Learned estimates of DFT results for possibly hypothetical materials (not calculations):

Task: estimate the ML-HSE06 + SOC result for Cd0.625Mg0.375Te/Hg0.4375Zn0.5625Te on CdTe(001) (remark: this method failed a lab check).
Answer: conduction-band offset (second layer minus the first layer) -0.67 eV

Q: What does ML-HSE06 + SOC give for the ZnS₀.₂₅Se₀.₁₂₅Te₀.₆₂₅/GaSb interface, (001) orientation, at the in-plane lattice constant of ZnTe (remark: this method failed a lab check)?
A: The conduction-band offset (second layer minus the first layer) is -0.10 eV.

Task: estimate the ML-HSE06 + SOC result for the In₀.₇₅Al₀.₂₅As₀.₈₁₂₅P₀.₁₈₇₅/CdₓMg₁₋ₓSe (x = 0.25) interface, (001) orientation, at the in-plane lattice constant of In₀.₉₁₂₅Al₀.₀₈₇₅As (remark: this method failed a lab check).
Answer: conduction-band offset (second layer minus the first layer) 0.57 eV

Q: What does ML-HSE06 + SOC give for Si0.71875Ge0.28125/Si0.34375Ge0.65625 on GaAs(110) (remark: this method failed a lab check)?
A: The conduction-band offset (second layer minus the first layer) is 0.24 eV.

Task: estimate the ML-HSE06 + SOC result for the InₓAl₁₋ₓAs (x = 0.3125)/GaAs₁₋ₓPₓ (x = 0.1875) interface, (001) orientation, at the in-plane lattice constant of AlAs₀.₆₈₇₅Sb₀.₃₁₂₅ (remark: this method failed a lab check).
Answer: conduction-band offset (second layer minus the first layer) -0.41 eV

Q: What does ML-HSE06 + SOC give for the Al₀.₇₅Ga₀.₂₅As₀.₅₆₂₅Sb₀.₄₃₇₅/Hg₀.₃₁₂₅Cd₀.₁₈₇₅Mg₀.₅Se interface, (001) orientation, at the in-plane lattice constant of InP (remark: this method failed a lab check)?
A: The conduction-band offset (second layer minus the first layer) is -0.99 eV.

Task: estimate the ML-HSE06 + SOC result for In0.25Ga0.75As/Al0.25Ga0.75P on In0.125Ga0.875As(001) (remark: this method failed a lab check).
Answer: conduction-band offset (second layer minus the first layer) 0.24 eV

Task: estimate the ML-HSE06 + SOC result for the InₓGa₁₋ₓAs (x = 0.25)/In₀.₅Al₀.₀₆₂₅Ga₀.₄₃₇₅P interface, (001) orientation, at the in-plane lattice constant of GaAs (remark: this method failed a lab check).
Answer: conduction-band offset (second layer minus the first layer) 0.46 eV

Q: What does ML-HSE06 + SOC give for the InₓAl₁₋ₓSb (x = 0.3125)/In₀.₄₃₇₅Al₀.₃₁₂₅Ga₀.₂₅As₀.₀₆₂₅Sb₀.₉₃₇₅ interface, (001) orientation, at the in-plane lattice constant of GaAs (remark: this method failed a lab check)?
A: The conduction-band offset (second layer minus the first layer) is 0.08 eV.

Q: What does ML-HSE06 + SOC give for In0.4375Al0.5625As/GaAs0.25Sb0.75 on GaP0.125Sb0.875(110) (remark: this method failed a lab check)?
A: The conduction-band offset (second layer minus the first layer) is 0.15 eV.

Q: What does ML-HSE06 + SOC give for the Cd₀.₆₂₅Mg₀.₃₇₅S₀.₄₃₇₅Se₀.₅₆₂₅/Zn₀.₅₆₂₅Cd₀.₂₅Mg₀.₁₈₇₅Te interface, (001) orientation, at the in-plane lattice constant of GaSb (remark: this method failed a lab check)?
A: The conduction-band offset (second layer minus the first layer) is 0.82 eV.

Q: What does ML-HSE06 + SOC give for the ZnₓCd₁₋ₓSe (x = 0.5)/GaAs interface, (110) orientation, at the in-plane lattice constant of In₀.₁₈₇₅Ga₀.₈₁₂₅As (remark: this method failed a lab check)?
A: The conduction-band offset (second layer minus the first layer) is 0.13 eV.

Q: What does ML-HSE06 + SOC give for Ge0.96875Sn0.03125/AlAs0.6875Sb0.3125 on InP(001) (remark: this method failed a lab check)?
A: The conduction-band offset (second layer minus the first layer) is 0.50 eV.

Task: estimate the ML-HSE06 + SOC result for GaAs0.875Sb0.125/In0.1875Ga0.8125As on GaAs(110) (remark: this method failed a lab check).
Answer: conduction-band offset (second layer minus the first layer) -0.14 eV

Task: estimate the ML-HSE06 + SOC result for the GaAs/Al₀.₂₅Ga₀.₇₅As₀.₉₃₇₅Sb₀.₀₆₂₅ interface, (001) orientation, at the in-plane lattice constant of Al₀.₅₆₂₅Ga₀.₄₃₇₅As₀.₂₅Sb₀.₇₅ (remark: this method failed a lab check).
Answer: conduction-band offset (second layer minus the first layer) 0.23 eV

Task: estimate the ML-HSE06 + SOC result for the MgS₁₋ₓTeₓ (x = 0.375)/MgS₁₋ₓSeₓ (x = 0.8125) interface, (110) orientation, at the in-plane lattice constant of In₀.₈₇₅Al₀.₁₂₅P (remark: this method failed a lab check).
Answer: conduction-band offset (second layer minus the first layer) -0.15 eV

Task: estimate the ML-HSE06 + SOC result for the InₓGa₁₋ₓAs (x = 0.875)/In₀.₇₅Al₀.₂₅As₀.₈₁₂₅Sb₀.₁₈₇₅ interface, (001) orientation, at the in-plane lattice constant of GaAs (remark: this method failed a lab check).
Answer: conduction-band offset (second layer minus the first layer) 0.37 eV

Task: estimate the ML-HSE06 + SOC result for the InₓGa₁₋ₓAs (x = 0.5625)/In₀.₈₁₂₅Al₀.₁₈₇₅As₀.₉₃₇₅P₀.₀₆₂₅ interface, (001) orientation, at the in-plane lattice constant of In₀.₀₆₂₅Al₀.₃₇₅Ga₀.₅₆₂₅As (remark: this method failed a lab check).
Answer: conduction-band offset (second layer minus the first layer) 0.12 eV

Q: What does ML-HSE06 + SOC give for the In₀.₉₃₇₅Al₀.₀₆₂₅As₀.₇₅Sb₀.₂₅/AlSb interface, (001) orientation, at the in-plane lattice constant of GaSb (remark: this method failed a lab check)?
A: The conduction-band offset (second layer minus the first layer) is 1.26 eV.

Task: estimate the ML-HSE06 + SOC result for the ZnₓMg₁₋ₓS (x = 0.25)/ZnₓCd₁₋ₓS (x = 0.6875) interface, (001) orientation, at the in-plane lattice constant of Zn₀.₆₈₇₅Cd₀.₃₁₂₅S (remark: this method failed a lab check).
Answer: conduction-band offset (second layer minus the first layer) -0.61 eV

Q: What does ML-HSE06 + SOC give for the InₓGa₁₋ₓAs (x = 0.5625)/Cd₀.₇₅Mg₀.₂₅S₀.₅Se₀.₅ interface, (001) orientation, at the in-plane lattice constant of GaAs (remark: this method failed a lab check)?
A: The conduction-band offset (second layer minus the first layer) is 0.08 eV.

Task: estimate the ML-HSE06 + SOC result for the In₀.₈₇₅Al₀.₁₂₅P₀.₉₃₇₅Sb₀.₀₆₂₅/Al₀.₈₇₅Ga₀.₁₂₅As₀.₈₁₂₅P₀.₁₈₇₅ interface, (001) orientation, at the in-plane lattice constant of GaAs (remark: this method failed a lab check).
Answer: conduction-band offset (second layer minus the first layer) 0.16 eV

Q: What does ML-HSE06 + SOC give for MgTe/InAs on InAs(001) (remark: this method failed a lab check)?
A: The conduction-band offset (second layer minus the first layer) is -1.58 eV.

Task: estimate the ML-HSE06 + SOC result for the InₓGa₁₋ₓN (x = 0.3125)/AlₓGa₁₋ₓN (x = 0.625) interface, (0001) orientation, at the in-plane lattice constant of AlN (remark: this method failed a lab check).
Answer: conduction-band offset (second layer minus the first layer) 1.64 eV